compound, space group, system, method, remark, result
Sr8ScAl7, P-43m, -, ML-r²SCAN, -, formation energy -0.1 eV per atom
La3Bi5O12, I2_13, -, ML-r2SCAN+U, -, formation energy -2.3 eV per atom
NaBa2C6S2, P-3m1, -, ML-r²SCAN, -, bulk elastic modulus 76 GPa
SrAgAuIn2, P1, -, ML-r²SCAN, -, Drude plasma energy ħΩ_p 4.8 eV
Pd24PtRh3Au8, R3m, -, ML-r²SCAN, -, Drude plasma energy ħΩ_p 4.3 eV
La2MnTiS6, P-1, "Mn and Ti on each other's sites, charge: 0", ML-r²SCAN, -, antisite pair formation energy (nearby sites) 0.2 eV
β-In0.5Al1.5O3–β-AlGa0.5In0.5O3 heterointerface on a (001) β-Al0.5In0.5GaO3 substrate, -, -, an ML model of a dielectric-dependent hybrid+SOC, this method failed a lab check, valence band offset E_v(β-Al1.5In0.5O3) − E_v(β-AlIn0.5Ga0.5O3) -0.2 eV
Mg2Cd3Ti5O15, P3m1, -, ML-r2SCAN+U, without LO-TO splitting, maximum zone-center phonon frequency (no LO-TO splitting) 808 cm-1
Fm-3m PaN(100) on R-3m CuAlO2(01-12), -, -, ML-r2SCAN+rVV10, this method failed a lab check, work of separation per unit area 1.5 J/m²
BaCu2(011) slab, Imma, -, ML-r²SCAN, -, γ_surf 0.4 J/m²
AlAs0.1875Sb0.8125/Al0.5Ga0.5As0.3125Sb0.6875 on InP(001), -, -, ML-HSE06+SOC, this method failed a lab check, conduction band offset E_c(Al0.5Ga0.5As0.3125Sb0.6875) − E_c(AlAs0.1875Sb0.8125) 0.2 eV
film of Ta3B4 on aluminum arsenide (110), -, -, ML-r2SCAN with HSE06 band edges, this method failed a lab check, barrier height Φ_Bn 0.7 eV
amorphous Ga56Y27Mg17 oxide, -, -, ML-r2SCAN+rVV10, a learned potential made the glass, ΔE_form -2.7 eV per atom
Hf3Ge2(201) slab, P4/mbm, -, ML-r²SCAN, -, vacuum work function 4.2 eV
amorphous SiO2/HfO2 with an oxide layer of 75% Zr and 25% Tb, -, -, ML-r²SCAN, a learned potential made the glass; this method failed a lab check; the HfO2 is largely crystalline, threshold voltage shift -0.16 V
Ge34As26Se21S19 glass (at.%), -, -, ML-HSE06, a learned potential made the glass, predicted bandgap energy with band tails omitted 1.9 eV